Surrogate-model predictions

* P6$_3$/mmc MnAs (10$\bar{1}$1)/Pm$\bar{3}$n Nb$_3$Sn (111): ML-predicted r2SCAN+rVV10 interfacial work of separation 2.94 J m⁻²